Machine-learning estimates, not calculations

Formula  Theory  Ideal work of separation (W_sep) [J m⁻²]
P63/mmc Ti3Al(20-21) on Pnma PtSi(100)  surrogate r2SCAN+rVV10  3.93